interface of AlSb with In0.4375Al0.4375Ga0.125Sb, pseudomorphic on AlAs0.125Sb0.875(110)
functional: ML-HSE06 + spin-orbit coupling
remark: this method failed a lab check
hole barrier from the first layer into the second: -0.41 eV

Al0.375Ga0.625Sb/InAs on InP(001)
functional: ML-HSE06 + spin-orbit coupling
remark: this method failed a lab check
hole barrier from the first layer into the second: 0.58 eV

InAs0.9375P0.0625/In0.4375Al0.5Ga0.0625P on In0.1875Al0.8125As(110)
functional: ML-HSE06 + spin-orbit coupling
remark: this method failed a lab check
hole barrier from the first layer into the second: 0.97 eV

In0.875Al0.125P/In0.5Al0.25Ga0.25As on InP(001)
functional: ML-HSE06 + spin-orbit coupling
remark: this method failed a lab check
hole barrier from the first layer into the second: -0.35 eV

interface of In0.1875Al0.8125As0.5P0.5 with InP, pseudomorphic on GaAs(110)
functional: ML-HSE06 + spin-orbit coupling
remark: this method failed a lab check
hole barrier from the first layer into the second: -0.40 eV

interface of GaAs with In0.0625Al0.3125Ga0.625P, pseudomorphic on In0.375Al0.625As(001)
functional: ML-HSE06 + spin-orbit coupling
remark: this method failed a lab check
hole barrier from the first layer into the second: 0.41 eV

interface of Zn0.8125Cd0.1875S0.0625Se0.9375 with GaAs, pseudomorphic on AlAs0.9375Sb0.0625(110)
functional: ML-HSE06 + spin-orbit coupling
remark: this method failed a lab check
hole barrier from the first layer into the second: -0.97 eV

In0.5Al0.5P/Zn0.25Cd0.1875Mg0.5625Se on GaAs(001)
functional: ML-HSE06 + spin-orbit coupling
remark: this method failed a lab check
hole barrier from the first layer into the second: 0.55 eV

interface of AlAs1−xSbx (x = 0.125) with In0.125Ga0.875As0.875P0.125, pseudomorphic on GaAs(110)
functional: ML-HSE06 + spin-orbit coupling
remark: this method failed a lab check
hole barrier from the first layer into the second: -0.26 eV

interface of ZnTe with InxGa1−xAs (x = 0.625), pseudomorphic on InP(001)
functional: ML-HSE06 + spin-orbit coupling
remark: this method failed a lab check
hole barrier from the first layer into the second: 0.08 eV

interface of Zn0.1875Cd0.3125Mg0.5S with Ge, pseudomorphic on Si(110)
functional: ML-HSE06 + spin-orbit coupling
remark: this method failed a lab check
hole barrier from the first layer into the second: -2.48 eV

interface of In0.1875Al0.75Ga0.0625As with Al0.4375Ga0.5625As0.25P0.75, pseudomorphic on In0.25Ga0.75As(001)
functional: ML-HSE06 + spin-orbit coupling
remark: this method failed a lab check
hole barrier from the first layer into the second: -0.07 eV

Zn0.4375Cd0.5625Se/Zn0.25Mg0.75Se0.75Te0.25 on InP(001)
functional: ML-HSE06 + spin-orbit coupling
remark: this method failed a lab check
hole barrier from the first layer into the second: 0.06 eV

Al0.5625Ga0.4375Sb/InSb on InP(001)
functional: ML-HSE06 + spin-orbit coupling
remark: this method failed a lab check
hole barrier from the first layer into the second: -0.52 eV

interface of In0.3125Ga0.6875As0.3125Sb0.6875 with In0.5Al0.5As0.5Sb0.5, pseudomorphic on InAs(110)
functional: ML-HSE06 + spin-orbit coupling
remark: this method failed a lab check
hole barrier from the first layer into the second: 0.38 eV

Hg0.6875Cd0.3125S/Zn0.375Cd0.1875Mg0.4375Se on Zn0.75Cd0.25Se(001)
functional: ML-HSE06 + spin-orbit coupling
remark: this method failed a lab check
hole barrier from the first layer into the second: 0.27 eV

interface of Si1−xGex (x = 0.21875) with ZnxMg1−xSe (x = 0.6875), pseudomorphic on In0.0625Ga0.9375Sb(001)
functional: ML-HSE06 + spin-orbit coupling
remark: this method failed a lab check
hole barrier from the first layer into the second: 1.17 eV

interface of Si1−xGex (x = 0.84375) with Si, pseudomorphic on Si0.6875Ge0.3125(001)
functional: ML-HSE06 + spin-orbit coupling
remark: this method failed a lab check
hole barrier from the first layer into the second: 0.73 eV

In0.4375Al0.5625As0.875P0.125/CdS0.8125Se0.1875 on In0.25Al0.75As(001)
functional: ML-HSE06 + spin-orbit coupling
remark: this method failed a lab check
hole barrier from the first layer into the second: 0.92 eV

interface of Al0.3125Ga0.6875As0.875Sb0.125 with AlAs, pseudomorphic on GaAs0.5P0.5(001)
functional: ML-HSE06 + spin-orbit coupling
remark: this method failed a lab check
hole barrier from the first layer into the second: 0.68 eV

interface of GaAs1−xSbx (x = 0.5) with AlAs1−xSbx (x = 0.25), pseudomorphic on AlAs0.6875Sb0.3125(110)
functional: ML-HSE06 + spin-orbit coupling
remark: this method failed a lab check
hole barrier from the first layer into the second: 0.68 eV

interface of MgS1−xSex (x = 0.0625) with AlP, pseudomorphic on Zn0.6875Mg0.3125S(001)
functional: ML-HSE06 + spin-orbit coupling
remark: this method failed a lab check
hole barrier from the first layer into the second: -1.50 eV

In0.8125Al0.1875P/In0.5625Al0.4375As0.4375P0.5625 on InP(001)
functional: ML-HSE06 + spin-orbit coupling
remark: this method failed a lab check
hole barrier from the first layer into the second: -0.10 eV

interface of InxGa1−xP (x = 0.25) with Al0.25Ga0.75As0.5625Sb0.4375, pseudomorphic on GaAs(001)
functional: ML-HSE06 + spin-orbit coupling
remark: this method failed a lab check
hole barrier from the first layer into the second: -0.87 eV

interface of Si0.25Ge0.6875Sn0.0625 with Si1−xGex (x = 0.03125), pseudomorphic on Si0.59Ge0.41(001)
functional: ML-HSE06 + spin-orbit coupling
remark: this method failed a lab check
hole barrier from the first layer into the second: 0.71 eV

interface of GaP1−xSbx (x = 0.125) with ZnxCd1−xTe (x = 0.9375), pseudomorphic on GaAs(001)
functional: ML-HSE06 + spin-orbit coupling
remark: this method failed a lab check
hole barrier from the first layer into the second: -0.38 eV

interface of Si1−xGex (x = 0.15625) with Hg0.375Zn0.0625Mg0.5625Se, pseudomorphic on GaAs(001)
functional: ML-HSE06 + spin-orbit coupling
remark: this method failed a lab check
hole barrier from the first layer into the second: 0.77 eV

interface of AlAs1−xPx (x = 0.625) with Si1−xGex (x = 0.875), pseudomorphic on GaAs0.75P0.25(001)
functional: ML-HSE06 + spin-orbit coupling
remark: this method failed a lab check
hole barrier from the first layer into the second: -1.42 eV

In0.1875Ga0.8125P/In0.0625Al0.9375P on GaP(001)
functional: ML-HSE06 + spin-orbit coupling
remark: this method failed a lab check
hole barrier from the first layer into the second: 0.59 eV

interface of Al0.9375Ga0.0625As0.9375Sb0.0625 with AlxGa1−xAs (x = 0.9375), pseudomorphic on GaAs(110)
functional: ML-HSE06 + spin-orbit coupling
remark: this method failed a lab check
hole barrier from the first layer into the second: 0.17 eV

InAs/AlAs0.125P0.875 on GaAs(001)
functional: ML-HSE06 + spin-orbit coupling
remark: this method failed a lab check
hole barrier from the first layer into the second: 1.15 eV

interface of GaN with InxGa1−xN (x = 0.0625), pseudomorphic on ZnO(0001)
functional: ML-HSE06 + spin-orbit coupling
remark: this method failed a lab check
hole barrier from the first layer into the second: -0.02 eV